Output of a DFT surrogate for materials that may not exist (not simulated directly)

orthorhombic Ba$_2$ZnSb$_2$(110) grown on tetragonal AgAlS$_2$(101) by ML-r2SCAN+rVV10 (remark: this method failed a lab check) -> work of separation 0.87 J/m²